Estimates, from a fitted model

For each compound: ML-estimated Debye temperature θ_D [kelvins]; ML-estimated highest optical phonon frequency [wavenumbers]; ML-estimated formation enthalpy [eV/at.]; ML-estimated atomic volume Ω [Å³]; ML-estimated room-temperature thermal conductivity [W/(m K)]
La7Ge3 is 199 150 -0.66 31 1.87
PrFe0.63Ru0.37AsO is 315 469 -1.93 17.4 2.70
LaFeAl4Mg2 is 408 359 -0.29 19.2 6.3
Sn2Pd2Sr is 198 175 -0.77 23 20.8
FeLaAsS is 302 323 -1.39 21 2.73
CeBaCo3.54Fe0.46O7 is 369 707 -2.13 13.0 2.86
Ni2MnN (Fm-3m) is 379 506 -0.19 10.3 20.7
Ta0.33Zr0.67 is 163 206 -0.06 21 14.6
SrPt4Pb6 is 157 153 -0.39 24 12.8
Ti3Al0.9Ga0.1 is 486 328 -0.27 16.8 7.7
FeCaY2O6 is 486 654 -3.12 12.2 2.98
AgSeO4 is 236 873 -0.56 13.9 3.28
PdSeO is 232 552 -0.46 16.6 8.4
HfNi1.4Au0.6Ga is 256 211 -0.61 15.0 8.9
PrSi6 is 452 473 -0.20 19.7 12.9
LaAl4Si2Pd (P4/mmm) is 408 397 -0.60 18.9 19.5
Ir0.546Ni0.364Se2 is 242 265 -0.39 18.8 2.86
RhLaGe is 231 234 -0.95 22 4.87
CuIr2Te3.07O0.93 is 166 423 -0.36 20 4.95
Eu2Pt2Al0.9Ga0.1 is 192 247 -1.02 23 8.5
VCoP is 596 449 -0.79 11.6 10.2
CuP4O10 is 432 1328 -2.17 12.3 3.70
Nb2S3 is 357 431 -1.26 17.7 4.23
Tl2PdCa is 173 175 -0.49 23 28.4